Estimates, from a fitted model

Columns: ML-estimated lattice constant a [Å]; ML-estimated polycrystalline Young's modulus [GPa]; ML-estimated thermal conductivity [W/m·K]; ML-estimated formation enthalpy [eV per atom]
Ag9Mn3P7Sm2 (P-6) 9.8 103 1.0 -0.39
Ti0.8Sn0.2Br4 (Pa-3) 13.1 13.6 0.57 -1.2
Nb0.6V0.4B2 (P6/mmm) 3.07 560 75 -0.74
SrPtV (P63/mmc) 4.97 82 2.8 -0.48
Cu2ZnSn0.09Ge0.91Se4 (I-4) 5.63 74 3.2 -0.46
Co0.47Ru0.53B (P213) 4.32 381 21 -0.35
Mg0.8Ni0.2O (Fm-3m) 4.56 293 17 -2.7
YBrO (P4/nmm) 3.86 67 3.9 -3.3
Hf15N19 (P-421c) 6.6 326 4.9 -1.8
RbMnCuF6 (Fd-3m) 9.8 48.7 1.6 -2.6
Ba17Tm0.6Ho15.4Zn8Pt4O57 (I4/m) 11.5 149 1.4 -3.0
HoZrGe (P4/nmm) 4.08 128 11 -0.8
V2Si0.91C0.8N0.2 (P63/mmc) 3.09 315 21 -0.62
FeRe (P63/mmc) 2.77 389 35 -0.02
Ca3La2Zn5O11 (F-43m) 7.1 139 2.0 -2.7
In2V2O7 (Fd-3m) 10.0 218 2.9 -2.2
KYTe2 (P-421m) 4.54 45.5 2.1 -1.6
BaPPt3 (P4/nmm) 5.44 124 11 -0.9
Mn0.23Fe0.77Ru2In (Fm-3m) 6.7 199 12 -0.03
Ta1.0755Al1.8957Ge0.0259Si0.0029 (I41/amd) 5.16 219 15 -0.29
YGdAs2O8 (I41/amd) 7.1 138 7.6 -2.7
NaMgTe2 (I-4m2) 5.03 25.9 2.9 -0.9
LiFTe2 (P42/ncm) 4.46 36.7 9 -1.3
Ca0.04Cd0.96F2 (Fm-3m) 5.54 86 3.3 -2.5